Machine-learning estimates, not calculations

When a vacancy–Li defect pair (VAl–LiAl) in aluminium arsenide is calculated with ML-HSE06 hybrid DFT, the binding energy (positive if they attract) (between neutral defects) is 0.98 eV.
When a N–La defect pair (N_i–La_Sr) in tetragonal strontium titanium trioxide is calculated with ML-estimated HSE06 hybrid DFT, the binding energy (positive if they attract) (La_Sr(+1) + N_i(0) → La_Sr–N_i(+1)) is -0.04 eV.
We ran estimated HSE06 hybrid DFT on As on O's site next to C on Hf's site in monoclinic HfO2 (P21/c) and found that its binding energy (positive if they attract) (Fermi level at the conduction band's bottom) is 1.04 eV.
When a N–Be defect pair (N_i–Be_C) in 4H-carborundum is calculated with ML-HSE06 hybrid DFT, the binding energy (positive if they attract) (Be_C(+1) + N_i(+2) → Be_C–N_i(+3)) is 3.83 eV.
We ran ML-HSE06 hybrid DFT on a vacancy–Cu defect pair (VSi–CuSi) in elemental silicon and found that its binding energy (positive if they attract) (Cu_Si(-1) + v_Si(-1) → Cu_Si–v_Si(-2)) is 2.01 eV.
We ran ML-predicted HSE06 hybrid DFT on a N–Li defect pair (NO–LiY) in cubic yttrium sesquioxide and found that its binding energy (positive if they attract) (Fermi level at the conduction band's bottom) is -0.71 eV.
We ran surrogate HSE06 hybrid DFT on a Sc–Ag defect pair (ScGa–AgGa) in gallium mononitride and found that its binding energy (positive if they attract) (Ag_Ga(-1) + Sc_Ga(0) → Ag_Ga–Sc_Ga(-1)) is 0.09 eV.
When a Fe–S defect pair (Fe_i–S_O) in beta-gallium sesquioxide (C2/m) is calculated with ML-estimated HSE06 hybrid DFT, the binding energy (positive if they attract) (S_O(+2) + Fe_i(+2) → S_O–Fe_i(+4)) is -0.74 eV.
When interstitial H next to interstitial Li in wurtzite ZnO (P63mc) is calculated with ML-HSE06 hybrid DFT, the binding energy (positive if they attract) (between neutral defects) is -0.32 eV.
When a Sb–Mg defect pair (SbZn–MgZn) in zinc monoselenide is calculated with surrogate HSE06 hybrid DFT, the binding energy (positive if they attract) (Fermi level at the valence band's top) is 0.14 eV.
We ran ML-estimated HSE06 hybrid DFT on a H–Sc defect pair (H_i–Sc_Si) in α-quartz silicon(IV) oxide and found that its binding energy (positive if they attract) (Sc_Si(-1) + H_i(+1) → Sc_Si–H_i(0)) is 1.9 eV.
When Ge on Si's site next to interstitial Cr in β-Si3N4 (P63/m) is calculated with surrogate HSE06 hybrid DFT, the binding energy (positive if they attract) (between neutral defects) is 0.48 eV.
When a Ge–Br defect pair (GeSn–BrO) in rutile tin(IV) oxide (P42/mnm) is calculated with ML-estimated HSE06 hybrid DFT, the binding energy (positive if they attract) (Br_O(+2) + Ge_Sn(+1) → Br_O–Ge_Sn(+3)) is 0.41 eV.
We ran ML-HSE06 hybrid DFT on a W–C defect pair (WTi–CTi) in anatase titanium(IV) oxide (I41/amd) and found that its binding energy (positive if they attract) (C_Ti(0) + W_Ti(+1) → C_Ti–W_Ti(+1)) is 0.3 eV.
When P on Te's site next to interstitial vanadium (V, which isn't a vacancy) in zinc-blende CdTe (F-43m) is calculated with ML-predicted HSE06 hybrid DFT, the binding energy (positive if they attract) (P_Te(-1) + vanadium_i(+1) → P_Te–vanadium_i(0)) is 0.7 eV.
We ran ML-HSE06 hybrid DFT on In on Mo's site next to Se on S's site in 2H-MoS2 (P63/mmc) and found that its binding energy (positive if they attract) (In_Mo(-1) + Se_S(0) → In_Mo–Se_S(-1)) is -0.03 eV.
When Sb on Zr's site next to Sc on Zr's site in monoclinic ZrO2 (P21/c) is calculated with ML-estimated HSE06 hybrid DFT, the binding energy (positive if they attract) (Sb_Zr(+1) + Sc_Zr(0) → Sb_Zr–Sc_Zr(+1)) is 0.14 eV.
We ran ML-HSE06 hybrid DFT on a Te–F defect pair (TeS–FS) in cubic zinc monosulfide and found that its binding energy (positive if they attract) (Fermi level at the valence band's top) is 0.02 eV.
We ran surrogate HSE06 hybrid DFT on Na on Al's site next to Ti on Al's site in α-Al2O3 (R-3c) and found that its binding energy (positive if they attract) (Na_Al(+1) + Ti_Al(+1) → Na_Al–Ti_Al(+2)) is 0.08 eV.
We ran estimated HSE06 hybrid DFT on interstitial F next to interstitial H in C (Fd-3m) and found that its binding energy (positive if they attract) (Fermi level at mid-gap) is 1.52 eV.
When a P–Al defect pair (PZn–AlZn) in monoclinic indium gallium zinc oxide (P2/m) (an ordered alloy) is calculated with estimated HSE06 hybrid DFT, the binding energy (positive if they attract) (Fermi level at the conduction band's bottom) is -0.23 eV.
When a Te–Ga defect pair (TeGe–GaGe) in germanium is calculated with ML-estimated HSE06 hybrid DFT, the binding energy (positive if they attract) (Fermi level at the valence band's top) is 0.83 eV.
We ran estimated HSE06 hybrid DFT on Ca on B's site next to interstitial H in cubic BAs (F-43m) and found that its binding energy (positive if they attract) (Ca_B(0) + H_i(+1) → Ca_B–H_i(+1)) is 1.19 eV.
We ran ML-estimated HSE06 hybrid DFT on a Mn–K defect pair (MnHf–KHf) in tetragonal hafnium(IV) silicate (I41/amd) and found that its binding energy (positive if they attract) (K_Hf(-1) + Mn_Hf(0) → K_Hf–Mn_Hf(-1)) is 0.94 eV.